crystal, space group, case, theory, result
BiAgY2O6(02-21), "R3, rhombohedral", from the bulk band edges, ML-DFT (r2SCAN), E_vac − E_VBM 5.61 eV
AuLa2Rb3S4, "P2/m, monoclinic", "neutral lanthanum vacancy (V_La), lanthanum-rich environment", ML-r2SCAN+rVV10, ΔE_f 5.87 eV
Au3CuPt2, "R-3c, rhombohedral", -, ML-DFT (r2SCAN), predicted band-gap energy 0.00 eV
EuRu2Sn2, I4/mmm, -, ML-DFT (r2SCAN), elastic shear modulus 42.4 GPa